Crystal & Space group & Method & Result \\
\hline
RaLa2I2F6 & C2/m & ML-r2SCAN & hole mass 1.75 m_e \\
Ni3Sc2(SeO3)6 & P21/c & ML-r2SCAN & hole mass 12.4 m_e \\
monoclinic C6H3KB8O9 & P2_1 & ML-r2SCAN+rVV10 & hole mass 3.7 m_e \\
monoclinic CsInNb2S7 & C2 & ML-r2SCAN+rVV10 & hole mass 1.65 m_e \\
orthorhombic Tm2Cu2O5 & Pna2_1 & ML-r2SCAN & hole mass 14.2 m_e \\
FePdI3Br3 & C2/c & ML-r2SCAN+U+rVV10 & hole mass 1.83 m_e \\
tetragonal Y2MoO6 & I-42m & ML-r2SCAN & hole mass 2.74 m_e \\
monoclinic Ag2ZrSe2S & C2/m & ML-r2SCAN+rVV10 & hole mass 0.70 m_e \\
triclinic C16H18N4Ca2O12V2 & P-1 & ML-r2SCAN+rVV10 & hole mass 10.3 m_e \\
triclinic Cs2TiSnMo2O8(AsO4)2 & P-1 & ML-r2SCAN & hole mass 15.6 m_e \\
Fr3K3NaH7 & Pmma & ML-r2SCAN & hole mass 1.29 m_e \\
rhombohedral GdIn(BO3)2 & R-3 & ML-r2SCAN & hole mass 2.15 m_e \\
Na4TlRh3O8 & R-3m & ML-r2SCAN & hole mass 4.0 m_e \\
monoclinic BiGeSbO5 & Cc & ML-r2SCAN+rVV10 & hole mass 2.54 m_e \\
C9H13NO3S2 & Pmn21 & ML-r2SCAN+rVV10 & hole mass 7.7 m_e \\
Tl6BaS4 & P63mc & ML-r2SCAN+rVV10 & hole mass 0.79 m_e \\
DyCoAl5O10 & P21/c & ML-r2SCAN+U & hole mass 17.9 m_e \\
triclinic MgNiSb2O7 & P-1 & ML-r2SCAN+U & hole mass 7.9 m_e \\
trigonal K2Ba2Ni3TeO12 & P-3m1 & ML-r2SCAN+U & hole mass 6.6 m_e \\
monoclinic PbB2Se4 & P2_1/c & ML-r2SCAN, averaged at 300 K, over all directions & mean hole mass 1.01 mₑ \\
triclinic Rb3Ca2H7 & P-1 & ML-r2SCAN & hole mass 4.7 m_e \\
tetragonal Cu15Ta2V3S20 & P-42m & ML-r2SCAN & hole mass 1.02 m_e \\
monoclinic Na2CdSi2Se6 & Cc & ML-r2SCAN+rVV10 & hole mass 1.82 m_e \\
orthorhombic BaYAgTeSeS & Pnma & ML-r2SCAN+rVV10 & hole mass 0.61 m_e \\
orthorhombic Hf7ZrO16 & Fddd & ML-r2SCAN & hole mass 2.04 m_e \\
orthorhombic Ga2SiS5 & Imm2 & ML-r2SCAN+rVV10 & hole mass 1.23 m_e \\
Ra3Hf2O8 & R-3m & ML-r2SCAN+U & hole mass 3.13 m_e \\
rhombohedral Lu2HfO4S & R-3m & ML-r2SCAN & hole mass 1.00 m_e \\
cubic Sr2AgAs & Fm-3m & ML-r2SCAN+rVV10 & hole mass 0.140 m_e \\
orthorhombic Ba16SbP3Cl20 & Immm & ML-r2SCAN+rVV10 & hole mass 2.22 m_e \\
monoclinic Th10ZnCd2N12F10 & C2/m & ML-r2SCAN & hole mass 1.38 m_e \\
tetragonal AgHF2 & P4/mbm & ML-r2SCAN & hole mass 2.95 m_e \\